RuGaAl (space group I4mm)
functional: ML-r²SCAN
bulk elastic modulus: 184 GPa